# Properties predicted by machine learning for possibly hypothetical materials (not calculations)

1. monolayer GaSe on Nb2CS2: ML-r²SCAN+rVV10 with HSE06 band edges (remark: this method failed a lab check) electron barrier 2.23 eV